According to ML-r²SCAN+rVV10 with HSE06 band edges, the point defect Hᵢ in BiIn₂Se₄ (P4/nnc, no. 126) (remark: further charges may be stable) has a (0/+) charge transition level above the VBM of 1.3 eV. At the ML-r²SCAN+rVV10 level, K2MnZr2Te6 (C2/m) shows a mh* of 0.9 mₑ. According to ML-HSE06+D3, MgB₇P₁₈Pd₂ (P1, no. 1) has an estimated bandgap of 0.2 eV. At the ML-DFT-r2SCAN level, Pt₆NiZr₅ (Immm, no. 71) shows a Drude plasma energy ħΩ_p of 3.4 eV. At the ML model of the study of a defect (r²SCAN+rVV10, against HSE06's band edges) level, the point defect Hᵢ in Cu₂SiTe₃ (Cc, no. 9) (remark: further charges may be stable) shows a formation energy of the defect with the Fermi level at mid-gap, under growth conditions that favour it of 1.1 eV. According to ML-r²SCAN+rVV10 with HSE06 band edges, P on Se's site in Sb2SiSe5 (C2/m) (remark: further charges may be stable) has a (-/0) charge transition level above the VBM of 0.1 eV. At the ML-r²SCAN with HSE06 band edges level, InGaP₂ (001) contacted by Ti₅Sn₃ (remark: this method failed a lab check) shows a Schottky barrier height for electrons of 0.8 eV. According to ML-DFT-r2SCAN, ZnO (0001) contacted by TiNi₂Ga has a specific interface energy γi of -1.3 J m⁻². According to ML-DFT-r2SCAN, Sc₅Pt₂Bi (I4/mcm, no. 140) has a formation energy per atom of -0.9 eV atom⁻¹. According to ML-DD-r²SCANH with spin-orbit coupling, LiPSe₂ (Cc, no. 9) has an estimated bandgap of 1.7 eV. At the ML-DFT-r2SCAN level, KBaInF₆ (Pm, no. 6) shows an electron band mass of 0.7 mₑ. According to an ML model of a learned potential, amorphous Y45Sc25Al18Si12 oxide has a density (d) of 4.2 g/cc.